Machine-learning estimates for possibly hypothetical materials

When a dilute solid solution of titanium in In (space group #139) is calculated with ML-r²SCAN, the solution energy relative to the elemental solute is 0.28 eV.

We ran ML-r²SCAN+rVV10 on amorphous 94.2SiO2·5.8Nb2O5 (remark: a learned potential made the glass) and found that its dens. is 2.43 g/cm^3.

When YCo5 on ZnO(10-10) is calculated with ML-r²SCAN, the interfacial energy is -0.93 J/m^2.

When C on O's site in BaNa2AcOsWO12 (space group I41/a) is calculated with ML-r²SCAN with HSE06 band edges (remark: further charges may be stable), the ε(0/1-) − Ev is 2.04 eV.

When SrIn2Se4 (space group #14) is calculated with ML-r²SCAN, the isotope-pure κph at T = 300 K, averaged over directions (BTE, r2SCAN) is 0.57 W/m-K.

When Hf2Fe4GaAs (space group P4/mmm) (temperature: 300) is calculated with ML-r²SCAN, the isotope-pure κph at T = 300 K, averaged over directions (BTE, r2SCAN) is 16.5 W/m-K.

When the (10-11) surface of KBiTeO6 (space group P312) is calculated with ML-r²SCAN, the ionization potential (IP) is 6.74 eV.

We ran ML-r²SCAN on the CuInTeS(010) surface (space group #9) (from the bulk band edges) and found that its ionization potential (IP) is 4.94 eV.

When the YGe2TaO8(001) surface (space group #119) is calculated with ML-r²SCAN, the ionization potential (IP) is 7.41 eV.

When In2Ni12Sb2As (space group #59) is calculated with ML-r²SCAN+D4, the predicted electronic band gap is 0.00 eV.

When the HoP5O14(112) surface (space group #15) is calculated with ML-r²SCAN (remark: 4f levels left out), the ionization potential (IP) is 8.07 eV.

We ran ML-r²SCAN+rVV10 with HSE06 band edges on cubic ZrO2(111) with a ZnTe(110) overlayer and found that its valence band step from the substrate to the film is 2.93 eV.